Calculated results with some random noise added

approximate r2SCAN meta-GGA run on monoclinic HfO2, arsenic hopping between interstitial positions, singly negative finished: migration barrier in the (1 0 0) plane = 1.87 eV
approximate r2SCAN meta-GGA run on Au in Fm-3m, Ag migration by the vacancy mechanism, fcc, on Au's site, paired with a vacancy of Au finished: migration barrier in all three dimensions = 0.06 eV
approximate r2SCAN meta-GGA run on SnO2 in P42/mnm, Mg migration by the vacancy mechanism, rutile, on Sn's site, paired with a vacancy of Sn, charge -6 (remark: r2SCAN's barrier changed by -0.51 eV from the smaller supercell to the larger, so it may not be converged in the cell's size; The guest and the vacancy have formal charges of one sign, so they may repel, and be kept together only by the definition; In r2SCAN a form with the empty site further from the guest, or the host further rearranged, lies up to 1.0 eV below the lowest compact form; In r2SCAN, at the lowest form, a mostly filled level lies 0.35 eV above the host's conduction edge, so with that method's gap the defect may not hold this charge there) finished: migration barrier in all three dimensions = 1.84 eV
approximate r2SCAN meta-GGA run on WSe2 in P63/mmc, Fe migration by the interstitial mechanism, bulk 2H, charge 0, unpaired electrons: 2 finished: migration barrier in the (0 0 1) plane = 0.02 eV